Estimates, from a fitted model

For each compound: ML-estimated a lattice parameter [Å]; ML-estimated enthalpy of formation [eV/atom]; ML-estimated melting point [K]; ML-estimated thermal conductivity [W m⁻¹ K⁻¹]; ML-estimated highest Raman-active frequency [cm⁻¹]
NdNi5Ge (P6_3/mmc) | 4.729 -0.42 1471 16.7 294
Sm26Co8In9 (P4/mbm) | 10.53 -0.37 1046 0.91 174
Ta2MoB2 (P4/mbm) | 5.721 -0.71 3122 48.3 643
La4ZnYb (F-43m) | 9.81 -0.15 930 2.54 133
CuPV3 (P42/mnm) | 7.20 -0.46 1708 8.5 462
GaH12O6F3 (R-3c) | 8.87 -1.40 460 1.62 3299
Ag2La1.86Nb1.32Ir1.68O10 (I4/mmm) | 5.124 -2.12 1615 1.49 784
Pr4Mg2As5 (P-3m1) | 5.164 -1.37 1796 1.79 267